Rough figures, taken from calculations and perturbed at random.

For a system consisting of a Pnma Ir3Si4(100) contact to R-3m NaTmS2(10-11) (remark: this method failed a lab check: a barrier's change between two metals on one substrate; 4f levels left out), the approximate r2SCAN+rVV10 with HSE06 band edges hole barrier is 2.4 eV.
If approximate r2SCAN+rVV10 with HSE06 band edges is used for a P6_3/mmc Hf(10-10) contact to C2/c LiTa3O8(010) (remark: this method failed a lab check: a barrier's change between two metals on one substrate), the resulting hole barrier is about 4.79 eV.
In this work, the hole barrier for Ta on InGaAs2(110) (remark: this method failed a lab check: a barrier's change between two contacts on one III–V crystal; this method failed a lab check: a barrier's change between two nitrides or other such compounds on Si or Ge) at the approximate r2SCAN with HSE06 band edges level is about 1.06 eV.
If approximate r2SCAN with HSE06 band edges is used for crystalline TiN on an amorphous ZrO2 substrate (remark: a learned potential made the glass; doubtful), the resulting hole barrier is 4.3 eV.
If approximate r2SCAN with HSE06 band edges is used for the Nb2AlC/AlN(000-1) interface (remark: this method failed its lab check), the resulting hole barrier is 2.7 eV.
The value we adopt for the approximate r2SCAN+rVV10 with HSE06 band edges hole barrier of monolayer Bi2Te3 on Cu(100) (remark: this method failed a lab check: a barrier's change between two contacts, against spectra) is about 1.55 eV.
The approximate r2SCAN with hybrid band edges value of the hole barrier for amorphous Ta1O2.14N0.24 on monolayer WSe2 (remark: a learned potential made the glass; this method failed its lab check) is 3.04 eV.
We consider a Pm-3m SrTl(110) contact to R32 Ga7Te10(01-12) (remark: this method failed a lab check: a barrier's change between two metals on one substrate), for which the approximate r2SCAN+rVV10 with HSE06 band edges hole barrier is 0.43 eV.
Modelling P63/mmc Zr(0001) on P42/mnm GeO2(110) (remark: this method failed a lab check: a barrier's change between two metals on one substrate) with approximate r2SCAN+rVV10 with HSE06 band edges, one finds that the hole barrier is about 3.35 eV.
Applied to a P6_3/mmc La(0001) contact to P4/nmm SnO(001) (remark: this method failed a lab check: a barrier's change between two metals on one substrate), approximate r2SCAN+rVV10 with HSE06 band edges gives the hole barrier as 0.08 eV.
With approximate r2SCAN with HSE06 band edges, the hole barrier for InBi on GaN(10-10) (remark: this method failed its lab check) is about 2.1 eV.
At the approximate r2SCAN with HSE06 band edges level, the hole barrier for the ScGa3/InP(001) interface (remark: this method failed its lab check) is about 1.1 eV.
Note that the approximate r2SCAN with hybrid band edges hole barrier for amorphous Ta0.8Ga0.2O2.3 on 4H-SiC (remark: a learned potential made the glass) is about 2.11 eV.
The hole barrier that approximate r2SCAN with HSE06 band edges assigns to the TiNi2Ga/4H-SiC(000-1) interface (remark: this method failed its lab check) is about 1.07 eV.
